{"compound": "Hf(0001)–1L HfSe₂ interface", "method": "ML-r2SCAN+rVV10", "unrelaxed interfacial cleavage energy [J m⁻²]": 1.97}
{"compound": "As(011̄2)–1L MoSSe (S side down) interface", "method": "ML-r2SCAN+rVV10", "unrelaxed interfacial cleavage energy [J m⁻²]": 0.39}
{"compound": "monolayer HfS2 on Al(100)", "method": "ML-r2SCAN+rVV10", "unrelaxed interfacial cleavage energy [J m⁻²]": 0.39}
{"compound": "monolayer SnSe2 on Sn(101)", "method": "ML-r2SCAN+rVV10", "unrelaxed interfacial cleavage energy [J m⁻²]": 0.87}
{"compound": "monolayer SnSe on PtTe2", "method": "ML-r2SCAN+rVV10", "unrelaxed interfacial cleavage energy [J m⁻²]": 0.39}
{"compound": "As(0001)–1L BiOI interface", "method": "ML-r2SCAN+rVV10", "unrelaxed interfacial cleavage energy [J m⁻²]": 0.23}
{"compound": "TiN(110)–1L MoSi₂N₄ interface", "method": "ML-r2SCAN+rVV10", "unrelaxed interfacial cleavage energy [J m⁻²]": 0.76}
{"compound": "VTe₂–1L BiOCl interface", "method": "ML-r2SCAN+rVV10", "unrelaxed interfacial cleavage energy [J m⁻²]": 0.22}
{"compound": "monolayer SnSe on ZrSiSe", "method": "ML-r2SCAN+rVV10", "unrelaxed interfacial cleavage energy [J m⁻²]": 0.38}
{"compound": "ZrC(100)–1L SnS interface", "method": "ML-r2SCAN+rVV10", "unrelaxed interfacial cleavage energy [J m⁻²]": 0.91}
{"compound": "VTe₂–1L ZrS₂ interface", "method": "ML-r2SCAN+rVV10", "unrelaxed interfacial cleavage energy [J m⁻²]": 0.28}
{"compound": "PtTe–1L PdS₂ interface", "method": "ML-r2SCAN+rVV10", "unrelaxed interfacial cleavage energy [J m⁻²]": 0.32}